Estimated by a model fitted to DFT

ML-predicted r2SCAN+rVV10 run on P-3m1 Ni2In3(0001) on R-3m RbLaS2(0001) (remark: this method failed a lab check: work of separation) finished: work of separation (WoS) = 0.32 J/m2
ML-predicted r2SCAN+rVV10 run on ZrRh3(100)/CrB4(100) finished: work of separation (WoS) = 5.8 J/m2
ML-predicted r2SCAN+rVV10 run on film of Sr(001) on zircon-structured ZrSiO4(100) (remark: this method failed a lab check: a work of adhesion's change between two substrates) finished: interfacial cleavage energy = 1 J/m2
ML-predicted r2SCAN+rVV10 run on ThNi2(10-11)/NdS(100) finished: work of separation (WoS) = 1.62 J/m2
ML-predicted r2SCAN+rVV10 run on CoSi2(111)/Sr4P2O(110) (remark: this method failed a lab check: work of separation) finished: work of separation (WoS) = 0.93 J/m2
ML-predicted r2SCAN+rVV10 run on BiTi8O7(010)/TiN(100) finished: work of separation (WoS) = 1.78 J/m2
ML-predicted r2SCAN+rVV10 run on Mo2N(001)/InP(110) (remark: this method failed a lab check: work of separation) finished: work of separation (WoS) = 2.09 J/m2
ML-predicted r2SCAN+rVV10 run on film of Ce(001) on FeB-structured HfSi(111) (remark: this method has passed no lab check, and failed one on pairs that react) finished: interfacial cleavage energy = 2.68 J/m2
ML-predicted r2SCAN+rVV10 run on Ho(0001)/Ti2GaC(0001) finished: work of separation (WoS) = 3.27 J/m2
ML-predicted r2SCAN+rVV10 run on I4/mcm Ta2Si(211) on Pm-3m HoTl(100) finished: work of separation (WoS) = 3.18 J/m2
ML-predicted r2SCAN+rVV10 run on Fe2B(001)/TiC(100) finished: work of separation (WoS) = 4.17 J/m2
ML-predicted r2SCAN+rVV10 run on P63/mmc Mg(10-10) on Fm-3m Pt(100) finished: work of separation (WoS) = 4.61 J/m2
ML-predicted r2SCAN+rVV10 run on film of TiN(001) on C(110) (diamond type) (remark: this method failed its lab check) finished: interfacial cleavage energy = 2.77 J/m2
ML-predicted r2SCAN+rVV10 run on TmTl(111)/c-BN(111)B (remark: this method failed a lab check: work of separation) finished: work of separation (WoS) = 3.05 J/m2
ML-predicted r2SCAN+rVV10 run on CoGe(100)/GaPO4(10-10) (remark: this method failed a lab check: work of separation) finished: work of separation (WoS) = 0.95 J/m2
ML-predicted r2SCAN+rVV10 run on V3B2(100)/Hf5Te4(110) finished: work of separation (WoS) = 2.44 J/m2